Surrogate-model predictions

ML-HSE06 hybrid DFT predicts that a pair made of a missing O atom and Ag on the In site (V$_{\mathrm{O}}$–Ag$_{\mathrm{In}}$) in bixbyite In$_{2}$O$_{3}$ [Ia$\bar{3}$] (remark: shallow levels aren't counted) has a transition level above valence band (+1/0) of 0.77 eV.
ML-predicted HSE06 hybrid DFT gives a pair made of a K interstitial and Zr on the Hf site (K$_{\mathrm{i}}$–Zr$_{\mathrm{Hf}}$) in monoclinic HfO$_{2}$ [P2$_{1}$/c] a binding energy (positive if they attract) (Zr_Hf(0) + K_i(+1) → Zr_Hf–K_i(+1)) of 0.05 eV.
estimated HSE06 hybrid DFT gives a pair made of a vanadium interstitial and a H interstitial in wurtzite ZnO a binding energy (positive if they attract) (H_i(+1) + vanadium_i(+2) → H_i–vanadium_i(+3)) of -0.79 eV.
surrogate HSE06 hybrid DFT gives a pair made of Mg on the Ca site and C on the Ca site (Mg$_{\mathrm{Ca}}$–C$_{\mathrm{Ca}}$) in α-CaF$_{2}$ (remark: shallow levels aren't counted) a transition level above valence band (0/-2) of 6.74 eV.
ML-r2SCAN meta-GGA predicts that Ru interstitial migration in zinc-blende ZnS [F$\bar{4}$3m] (neutral charge state) has a migration barrier of 1.01 eV.
ML-estimated HSE06 hybrid DFT gives Pd on Si's site next to interstitial Na in 3C-SiC [F-43m] a binding energy (positive if they attract) (between neutral defects) of 2.09 eV.
ML-predicted r2SCAN meta-GGA predicts that V$_{\mathrm{Zr}}$-mediated Ag$_{\mathrm{Zr}}$ diffusion in rock-salt ZrN [Fm$\bar{3}$m] has a migration barrier of 3.35 eV.
estimated HSE06 hybrid DFT predicts that a defect pair of a F dopant on a N site and a Zn dopant on a B site in h-BN (remark: shallow levels aren't counted) has a transition level above valence band (0/-1) of 4.09 eV.
surrogate r2SCAN meta-GGA gives Pt interstitial migration in zircon-type ZrSiO$_{4}$ [I4$_{1}$/amd] (2+ charge state) a migration barrier of 1.07 eV.
ML-predicted HSE06 hybrid DFT predicts that a pair made of S on the O site and C on the O site (S$_{\mathrm{O}}$–C$_{\mathrm{O}}$) in cubic MgO [Fm$\bar{3}$m] has a binding energy (positive if they attract) (C_O(+6) + S_O(0) → C_O–S_O(+6)) of 1.21 eV.
ML-predicted HSE06 hybrid DFT gives Se on O's site next to interstitial O in alpha-Al2O3 [R-3c] a binding energy (positive if they attract) (Se_O(0) + O_i(0) → Se_O–O_i(0)) of 0.74 eV.
surrogate HSE06 hybrid DFT predicts that a pair made of a missing Ga atom and Na on the Ga site (V$_{\mathrm{Ga}}$–Na$_{\mathrm{Ga}}$) in zinc-blende GaAs has a binding energy (positive if they attract) (Na_Ga(-2) + v_Ga(-1) → Na_Ga–v_Ga(-3)) of 0.15 eV.